Surrogate-model predictions

| compound | method | remark | work of separation [J/m²] |
|---|---|---|---|
| full-Heusler Co2FeAl(110)/tetragonal CoPt(100) | surrogate r²SCAN+rVV10 | - | 4 |
| orthorhombic ScSi(111)/orthorhombic InS(010) | surrogate r²SCAN+rVV10 | this method failed a lab check: work of separation | 1.6 |
| Fe(110) coating on sinoite-type Si2N2O(110) | surrogate r²SCAN+rVV10 | this method failed its lab check | 2.5 |
| NiAl(110) coating on orthorhombic perovskite-type LaScO3(010) | surrogate r²SCAN+rVV10 | this method failed a lab check: a work of adhesion's change between two substrates | 1.5 |
| rhombohedral Zr3O(0001)/tetragonal PaAs2(001) | surrogate r²SCAN+rVV10 | - | 3.2 |
| P6/mmm TaB2(10-12) on Fm-3m RbCl(110) | surrogate r²SCAN+rVV10 | this method failed a lab check: work of separation | 1 |
| hexagonal TaSi2(10-10)/cubic YIr2(111) | surrogate r²SCAN+rVV10 | - | 4.6 |
| Al(111) coating on Mo-terminated cubic perovskite-type SrMoO3(001) | surrogate r²SCAN+rVV10 | this method has passed no lab check, and failed one on pairs that react | 1.8 |
| Ta(110) coating on FeB-type TiSi(001) | surrogate r²SCAN+rVV10 | this method has passed no lab check, and failed one on pairs that react | 3.9 |
| hexagonal CaP(10-10)/zinc-blende AgI(110) | surrogate r²SCAN+rVV10 | - | 1.1 |
| Fd-3m Ge(111) on R-3m Sr2NI(0001) | surrogate r²SCAN+rVV10 | - | 0.5 |
| Fm-3m HfC(100) on P63/mmc Ti(0001) | surrogate r²SCAN+rVV10 | - | 3.5 |